According to ML-HSE06, antisite Sr on the Ge sublattice in melilite-type Sr$_{2}$MgGe$_{2}$O$_{7}$ (remark: further charges may be stable) has a (+1/0) level relative to the valence band maximum of 1.50 eV.

According to an ML model of the study of adsorption in HSE06 (starting from r²SCAN's structures), CCo$_{2}$(0001) (space group P-3m1) has a F adsorption energy (HSE06) of -0.36 eV.

At the ML model of a dielectric-dependent hybrid + spin-orbit coupling level, a PbZrO$_{3}$/CaHfO$_{3}$ heterostructure grown on CaZr$_{0.75}$Ti$_{0.25}$O$_{3}$(001) (remark: this method failed a lab check) shows a valence-band offset (first layer minus the second layer) of 1.21 eV.

At the ML-r²SCAN+rVV10 level, a neutral In monovacancy in Mn$_{2}$In$_{2}$S$_{3}$O (space group R-3m) (In-rich regime) shows a ΔE$_{f}$ of 0.57 eV.

According to ML-r²SCAN, Dy$_{4}$Sc$_{2}$Co$_{6}$Si$_{11}$ (space group P1) has a mean linear CTE at room temperature of 9.1 ppm/K.

According to ML-r²SCAN, the Ga_Sn + Sn_Ga antisite pair in La$_{2}$MgGa$_{2}$Sn$_{2}$Pt (space group P-62m) (charge: 0) has a site-exchange energy for two neighboring atoms of 0.07 eV.

At the ML-r²SCAN level, SrPd$_{5}$Ag$_{7}$(010) (space group Imm2) shows a γ$_{surf}$ of 1.12 J/m^2.

At the ML-r²SCAN level, melt-quenched amorphous Si-Sc-La-O (cation ratio Si:Sc:La = 68:18:14) (remark: a learned potential made the glass) shows an ε$_{s}$ of 8.2.

According to ML-r²SCAN and HSE06, CuSc$_{3}$O$_{5}$ (space group P-1) has an optical permittivity ε$_{opt}$ of 4.34.

At the ML-r²SCAN level, CaZr$_{2}$SnO$_{6}$ (space group P2$_{1}$/m) shows an estimated electronic band gap of 2.52 eV.

According to ML-r²SCAN+rVV10 with HSE06 band edges, Mg$_{2}$GeO$_{4}$ (110) on ZnSe (100) has a valence-band offset (film minus the substrate) of -2.49 eV.

According to ML-r²SCAN, amorphous Si50As27Se23 (remark: a learned potential made the glass) has an ε$_{s}$ of 10.8.